Surrogate-model predictions

According to estimated r2SCAN, Hfᵢ migration in 4H-silicon carbide (P6₃mc, no. 186) (q = +1) has a migration barrier of 2.19 eV.